# Machine-learning estimates for possibly hypothetical materials (not calculations)

Calculations on Ba8FeCu4BiIr5O30 (Amm2) with ML-HSE yield an estimated VBM–CBM gap of 0.8 eV.